Estimates, from a fitted model

# ML-estimated H_V [GPa]; ML-estimated Young modulus [GPa]; ML-estimated modulus of compression [gigapascals]
Fe0.6Co0.4Ge2 is 5.7, 180, 136
PdCo3 is 2.0, 200, 184
Ni6Sn5 is 5.9, 150, 131
Ti0.65V0.35C [Fm-3m] is 33, 480, 255
Mo0.872Zr0.005Sc0.031B2 is 20, 470, 285
Mg0.75Hg0.25Te [Fm-3m] is 1.0, 35, 37.3
Co1.62Cr0.38FeGe [Fm-3m] is 6.0, 200, 199
BeDyS3Tl is 2.4, 63, 42.7
Cr2Ge3 is 4.8, 150, 102
Fe3Ga5O12 is 12, 220, 199
BCr2N is 17, 430, 275
Pb0.95Fe0.04Nb1.96Ti0.05Ta0.01O6 is 4.6, 130, 117
FeGaMnNi2 is 3.2, 140, 130
CaMnN2 [Fm-3m] is 8, 210, 127
Cl2MoS2 is 1.1, 23, 16.6
ClH4NbO4 is 1.5, 40, 26.7
Ti0.4W0.6C is 30, 515, 347
Tl2As2PbS6 is 0.49, 30, 24.0
IrO4Ru is 17, 270, 294
La0.8Ho2.2NbO7 is 8, 190, 136
Ga12Lu is 3.4, 90, 69
BaSnAu is 2.3, 56, 46.6
V1.2P0.8O5 is 7.3, 100, 50.0
Sn6Y6Yb is 2.8, 100, 66
Hf2PS is 7.2, 220, 159
Ti3Ru0.04Al0.96C2 is 8, 300, 165
ScO1.4Lu0.6 is 11, 220, 152
CeFe2Si2 is 7.9, 180, 115
Ti0.67Zr0.33B2 is 25, 553, 241
In5Nb6Pt9 is 5.3, 150, 183
Cr0.8Au4.2 is 1.9, 100, 145
ScSi3Yb4 is 4.6, 90, 66